Properties predicted by machine learning for possibly hypothetical materials (not calculations)

According to ML-r2SCAN+SOC, N11H21O2P (space group #2) has a r2SCAN band gap with spin-orbit coupling of 4.46 eV.
At the ML-r2SCAN+SOC level, KNaCr2Ag2O8 (space group P31c) shows a r2SCAN band gap with spin-orbit coupling of 2.00 eV.
According to ML-r2SCAN+SOC, Ca11AlAs9 (calcium aluminum arsenide) (space group #45) has a r2SCAN band gap with spin-orbit coupling of 1.53 eV.
According to ML-r2SCAN+SOC, Na3YAc2S6 (space group C2/m) has a r2SCAN band gap with spin-orbit coupling of 3.03 eV.